Read every value below as a machine-learned estimate of what the stated method would give, not as a calculation or measurement. Some random noise has been added.

Evaluating the E$_{b}$ (neutral defects, positive = bound) for Fe$_{\mathrm{Zn}}$-Ta$_{\mathrm{i}}$ in ZnSe with surrogate DFT-HSE06 gives 2.9 eV.
According to surrogate DFT-r2SCAN, the dopant segregation energy (best interface site relative to the semiconductor interior, negative if the interface is preferred) for an interstitial hydrogen atom placed at the Sb-on-SiGe(001) interface (remark: an idealized interface) equals -1.1 eV.
According to surrogate DFT-r2SCAN, the work of separation (relaxed, with the impurity staying on whichever surface gives the lower energy) for an overlayer of Cd(0001) on scheelite-structured BaWO₄(001) with oxygen at 0.20 monolayer coverage at the buried interface (remark: not checked against measurements) equals about 0.4 J m⁻².
The surrogate DFT-HSE06 number for the association energy (neutral defects, energy released on pairing) of the arsenic–bromine complex (AsSi–BrGe) in zincblende SiGe (chemically ordered alloy) is 1.6 eV.
The surrogate DFT-r2SCAN segregation energy for gallium substituting for Si at the interface that Si(111) forms with WP₂ (remark: an idealized interface) is -1.2 eV.
The surrogate DFT-HSE06 value of the binding energy (positive if they attract) (between neutral defects) for the complex formed by a P substitutional on As and a Sc substitutional on In in CuAu-type In0.5Ga0.5As (chemically ordered alloy) is 0.5 eV.
Within surrogate DFT-r2SCAN, the film-substrate work of separation (including relaxation, with the impurity remaining on the surface where it is more stable) for Ru(0001) on tugarinovite-structured MoO₂(1̄01) with 7.4 atoms of carbon per square nanometre between them (remark: not checked against measurements) comes to about 0.9 J m⁻².
Method: surrogate DFT-HSE06; property: binding energy of the complex (neutral defects, positive = bound); structure: the (S_Te + Y_Zn) complex in cubic zinc telluride; value: about 0.9 eV.
For a single carbon interstitial added to the dopant-decorated vacancy B2V in germanium (Ge) (remark: all defects neutral), the interstitial trapping energy expected from surrogate DFT-HSE06 is about 4.5 eV.
